Values estimated by a neural network for materials that may not exist (not calculations):

Calculations on a neutral antimony vacancy defect (v(Sb)) in BaIrSb in P2_13 (Sb-rich) with ML-DFT (r2SCAN) yield an energy of formation of 3.9 eV.

With ML-DFT (r2SCAN), we obtain for a neutral zirconium vacancy defect (v(Zr)) in ZrTa4S8 in P6_3/mmc (Zr-rich) an energy of formation of 4.2 eV.

With ML-DFT (r2SCAN), we obtain for a neutral samarium vacancy defect (v(Sm)) in SmAuIn in P-62m (Sm-rich) an energy of formation of 3.2 eV.

With ML-DFT (r2SCAN), we obtain for a neutral oxygen vacancy defect (v(O)) in Sr4Ta2O9 in P6_3/m (O-rich) an energy of formation of 6.3 eV.